# Learned estimates of DFT results for possibly hypothetical materials

ML-r2SCAN+rVV10 gives the CaZnCl4(101) surface (space group Pbcn, no. 60) an ionization potential of 7.78 eV.
ML-r2SCAN with HSE06's shift gives amorphous In88Mo6Sn6 oxide (remark: a learned potential made the glass; this method failed a lab check) an estimated Tauc bandgap Eg of 2.40 eV.
ML-r2SCAN+rVV10 gives the Cs2ZnSnSe4(11-1) surface (space group C2/c, no. 15) a specific surface energy of 0.28 J m⁻².
ML-r2SCAN+rVV10 predicts that NaBaSb (space group P63/mmc, no. 194) has a Tr(κL)/3 of the isotopically pure material at room temperature (BTE, r2SCAN functional) of 1.98 W/(m·K).
ML-r2SCAN+rVV10 predicts that amorphous Si95Ir5 oxynitride with 45% N (remark: a learned potential made the glass) has a formation energy of -1.95 eV per atom.
ML-r2SCAN meta-GGA predicts that PdP2 (space group Pa-3, no. 205) has an orientation-averaged linear expansion coefficient α(300 K) of 6.4 10⁻⁶/K.
ML-r2SCAN+rVV10 predicts that Zr3ZnN (space group Cmcm, no. 63) has a G-modulus of 89 GPa.
ML-r2SCAN+rVV10 with HSE06 band edges gives P42/mnm MgF2(100) on P63/mmc AgAlO2(10-10) a ΔEv (film relative to the substrate) of -4.64 eV.
ML-r2SCAN meta-GGA gives MgGe2Se5 (space group P21, no. 4) an ε_elec from r2SCAN of 6.07.
ML-DD-r2SCANH with spin-orbit coupling predicts that BaZn2BeO4 (space group P63/m) has an estimated Eg of 5.46 eV.
ML-r2SCAN meta-GGA predicts that Mn3Co2Ni8PdRh2 (space group Cmmm, no. 65) has an ωp of 4.95 eV.
ML-r2SCAN with HSE06 band edges predicts that Si on the Sn site in Sn3SiO5 (space group P2/c, no. 13) (remark: further charges may be stable) has an ε(1−/0) − Ev of 2.01 eV.
ML-r2SCAN meta-GGA predicts that Rh and Zn on each other's sites in CrRh5Zn4 (space group P4/mmm) (charge: 0) has a defect formation energy E_form of a closely spaced antisite pair of 0.44 eV.
ML-r2SCAN meta-GGA predicts that Zr2Mo17 (space group R-3m, no. 166) has a B0 of 244 GPa.
ML-HSE06 + spin-orbit coupling gives the Cd0.375Mg0.625S0.25Se0.75/In0.6875Al0.3125As0.0625P0.9375 heterojunction grown on ZnSe(001) (remark: this method failed a lab check) a ΔEv (first layer relative to the second layer) of -0.88 eV.
ML-r2SCAN+U+rVV10 gives Mn2GaFeHO6 (space group C2, no. 5) a G-modulus of 53 GPa.